ML-DFT-r2SCAN predicts that Cu4BAs3 (Pm) has a θD of 335 K.
ML-DFT-r2SCAN predicts that Hf2Ta2NbV3W (F-43m, cubic) has a θD of 274 K.
ML-DFT-r2SCAN gives BaCuGa2 (Cmcm, orthorhombic) a θD of 243 K.
ML-r2SCAN+rVV10 gives Ba3YBi5 (P63/mcm) a θD of 148 K.
ML-r2SCAN+rVV10 predicts that Sr5OsSc4 (I4/m, tetragonal) has a θD of 174 K.
ML-DFT-r2SCAN predicts that Ba3Zn8Ni2Au18 (P4/mmm, tetragonal) has a θD of 170 K.
ML-DFT-r2SCAN predicts that Gd2O2Te (Fddd, orthorhombic) has a θD of 265 K.
ML-DFT-r2SCAN gives Y3Co4Ga2 (C2/m) a θD of 288 K.
ML-r2SCAN+U predicts that Pb3CrFe2O8 (P-3m1, trigonal) has a θD of 299 K.
ML-DFT-r2SCAN gives Mg4Pd7Sb4 (Cmmm) a θD of 228 K.
ML-DFT-r2SCAN predicts that CaOs2O6 (Pnma, orthorhombic) has a θD of 496 K.
ML-DFT-r2SCAN gives Y2Fe8Co9 (R-3m) a θD of 421 K.